| formula | symmetry | system | method | remark | result |
|---|---|---|---|---|---|
| Ni(100) contact to 1L-HfSe2 | - | - | ML-r²SCAN+rVV10 | - | unrelaxed W_sep 1.34 J m⁻² |
| MgRh4 | I4/m | - | ML-r2SCAN | - | B0 209 GPa |
| Sr2Ca3Si2N6 | C2/m | - | ML-r2SCAN | - | shear modulus 50 GPa |
| largely disordered Sr3Nb–Al2O3 interface, with 7 interfacial O atoms per nm² | - | - | ML-r2SCAN | a learned potential made the glass | rigid work of separation 2.47 J m⁻² |
| GaAl2P3 | Cmc21 | at 300 K | ML-r²SCAN+rVV10 | - | monoisotopic lattice thermal conductivity 45 W/mK |
| P4/nmm SnO(001) on Fd-3m C(100), fit 3 | - | - | ML-r²SCAN+rVV10 with HSE06 band edges | - | ΔEv (SnO relative to C) 0.90 eV |
| KNd5Se8 | I-4 | (211)-oriented surface | ML-r²SCAN+rVV10 | - | γ_surf 0.78 J m⁻² |
| H11C20BrN3O5F5 | P-1 | - | ML-r²SCAN+rVV10 | - | formation energy -0.34 eV atom⁻¹ |